A machine-learned model estimated all of the following values to approximate the stated functional; they are not calculations or measurements. Some random noise has been added.

Checked the estimated r2SCAN meta-GGA relaxed adhesion energy (work per area to split the interface, minimized over which surface keeps the impurity) for the Au(001)/Nb2C(01-12) (anti-CdI2 type) boundary decorated with a sheet density of 2.6e14 carbon atoms per cm² (remark: not checked against measurements) and got about 2.3 J/m^2.
When a substitutional silicon atom at the interface between Sc (hcp) and Ge(110) (remark: an idealized interface) is treated with estimated r2SCAN meta-GGA, the interface segregation energy is about 0.1 eV.
For the Pd(111)-on-RuO2(110) (rutile type) interface carrying sulfur at a dose of 1.1e15 cm^-2 (remark: this method has passed no lab check, and failed one on pairs that react), the relaxed interfacial work of separation at the estimated r2SCAN+rVV10 level of theory is 0.7 J/m^2.
Using estimated r2SCAN meta-GGA, we find that the segregation energy (final minus initial energy as the dopant leaves the semiconductor interior for the best interface site) for the zinc interstitial at the junction of ScPt3 (relaxed from COD 1523300) and Si(111) (remark: an idealized interface) is -2.3 eV.
Estimated r2SCAN meta-GGA | the Os(0001)/B-ended NbB2(0001) (aluminium diboride type) interface after the addition of sulfur impurities at 1.4e15 cm⁻² (remark: not checked against measurements) | relaxed separation work (lower of the values for leaving the impurity on the film or on the substrate) | 1.0 J/m^2
Result for tungsten at an interstitial site at the plane of contact between LaSi and Ge(110) (remark: an idealized interface), estimated r2SCAN meta-GGA level, bulk-to-interface segregation energy: -3.88 eV.
For a system consisting of interstitial Ru next to interstitial Zn in ceria (CeO2) (Fm-3m), the estimated HSE06 hybrid DFT E_b for neutral defects (positive = bound) is 0.81 eV.
For Bi on Cd's site next to Sb on Te's site in zinc-blende CdTe (F-43m), the estimated HSE06 hybrid DFT pair binding energy for neutral pair from neutral constituents (energy cost of separating the pair) is about 1.5 eV.
The work of separation (relaxed, with the impurity staying on whichever surface gives the lower energy) for the Mg(0001)/B-ended MgB2(0001) (aluminium diboride type) boundary decorated with 12.3 atoms of chlorine per square nanometre (remark: not checked against measurements), according to estimated r2SCAN meta-GGA, is 2.7 J/m^2.
For Bi on Se's site next to Br on Se's site in 2H-WSe2 (P63/mmc), the binding energy of the complex (energy cost of separating the pair) for neutral pair from neutral constituents at the estimated HSE06 hybrid DFT level of theory is about 1.5 eV.
